Crystal; Functional; Remark; Valence offset (film less substrate) [eV]
TiPtGe(100)/Bi2In4S9(001); ML-r2SCAN+rVV10 with HSE06 band edges; -; 1.36
I4/mmm Ba2HfS4(110) on P-3m1 Ag2BaS2(10-11); ML-r2SCAN+rVV10 with HSE06 band edges; -; -0.49
SrN2O6(111)/SrS2(001); ML-r2SCAN+rVV10 with HSE06 band edges; -; -4.12
Fm-3m Rb2S(110) on Pnma CaZrO3(001); ML-r2SCAN+rVV10 with HSE06 band edges; -; 1.33
LaBO3(100)/K2SiF6(110); ML-r2SCAN+rVV10 with HSE06 band edges; -; 3.53
YN(100)/Ca2Ta2O7(110), fit 2; ML-r2SCAN+rVV10 with HSE06 band edges; -; 1.44
BaCO3(101)/CuCl(110); ML-r2SCAN+rVV10 with HSE06 band edges; -; -1.75
MgS(100)/MgO2H2(0001); ML-r2SCAN+rVV10 with HSE06 band edges; -; 0.12
P63/mmc BaNiO3(10-10) on P4/nmm BiOBr(001); ML-r2SCAN+rVV10 with HSE06 band edges; -; 1.93
cubic ZnS(110)/Y3NbO7(010) [C2221]; ML-r2SCAN+rVV10 with HSE06 band edges; -; 0.59
P-3m1 ZrS2(0001) on C2/c Bi2Se3O10(100); ML-r2SCAN+rVV10 with HSE06 band edges; -; 2.18
Fm-3m CaO(100) on P212121 KAs(001); ML-r2SCAN+rVV10 with HSE06 band edges; -; -2.56
NaHoS2(10-14)/CaCrO4(101); ML-r2SCAN+rVV10 with HSE06 band edges; 4f levels left out; 2.59
Sr3GeO(010)/Li2ZrF6(10-10); ML-r2SCAN+rVV10 with HSE06 band edges; -; 7.04
BiInO3(010)/Mg3Nb6O11(10-10); ML-r2SCAN+rVV10 with HSE06 band edges; -; -2.14
CaS(100)/ferroelectric orthorhombic ZrO2(210); ML-r2SCAN+rVV10 with HSE06 band edges; -; 1.84
P4/nmm BaHCl(001) on F-43m AlAs(111)B; ML-r2SCAN+rVV10 with HSE06 band edges; -; -1.66
R-3 MgPdF6(01-12) on P-4m2 AlInP2(001) [zincblende (100)]; ML-r2SCAN+rVV10 with HSE06 band edges; -; -3.12
TlCl(100)/Ta2O5(100); ML-r2SCAN+rVV10 with HSE06 band edges; -; 3.11
GaSb(110)/Sr2GeSe4(010); ML-r2SCAN+rVV10 with HSE06 band edges; -; 1.53
ZnTe(110)/CdP2(100); ML-r2SCAN+rVV10 with HSE06 band edges; -; 0.13
Rb2P3(111)/SrMg2N2(0001); ML-r2SCAN+rVV10 with HSE06 band edges; -; 0.40
AgAuF4(101)/InAs(110); ML-r2SCAN+rVV10 with HSE06 band edges; -; -1.47
Fm-3m KCl(100) on Pnma BaCO3(101); ML-r2SCAN+rVV10 with HSE06 band edges; -; -0.58